ML estimates for known or invented materials (not first-principles results)

Cu₃S₄Ta (space group P4̄3m) (T = 300 K) was studied in ML-r2SCAN+rVV10, where its 90% thermal conductivity accumulation frequency equals 71.7 cm^-1.
As₂CdLa₂MnO₂ (space group P4̄m2) (T = 300 K) was studied in ML-r2SCAN meta-GGA, where its 90% thermal conductivity accumulation frequency equals 258 cm^-1.
Al12HfO20 (space group I23) (at 300 K) was studied in ML-r2SCAN meta-GGA, where its 90% thermal conductivity accumulation frequency equals 237 cm^-1.
Within ML-r2SCAN+U, As₂Ca₇Cr₂O₂₅V₃ (space group P1̄) (T = 300 K) is found to have a 90% thermal conductivity accumulation frequency of 232 cm^-1.
Within ML-r2SCAN meta-GGA, Rb4Ca3Ti18Sn3O44 (space group P21) (at 300 K) is found to have a 90% thermal conductivity accumulation frequency of 300 cm^-1.
Y2NCl3 (space group Pbcn) (at 300 K) was studied in ML-r2SCAN meta-GGA, where its 90% thermal conductivity accumulation frequency equals 430 cm^-1.
As₂Ni₂O₇ (space group C2/m) (T = 300 K) was studied in ML-r2SCAN+U, where its 90% thermal conductivity accumulation frequency equals 209 cm^-1.
Ca4Ga6O12Te (space group I-43m) (at 300 K) was studied in ML-r2SCAN meta-GGA, where its 90% thermal conductivity accumulation frequency equals 224 cm^-1.
Within ML-r2SCAN meta-GGA, Na12V4O15(O2) (space group Pm) (at 300 K) is found to have a 90% thermal conductivity accumulation frequency of 176 cm^-1.
CsGeRbSe₄Zn (space group Fddd) (T = 300 K) was studied in ML-r2SCAN+rVV10, where its 90% thermal conductivity accumulation frequency equals 115 cm^-1.
O₄PRh (space group P2₁/c) (T = 300 K) was studied in ML-r2SCAN+U, where its 90% thermal conductivity accumulation frequency equals 189 cm^-1.
NaLi3Ga4Se8 (space group R-3m) (at 300 K) was studied in ML-r2SCAN meta-GGA, where its 90% thermal conductivity accumulation frequency equals 133 cm^-1.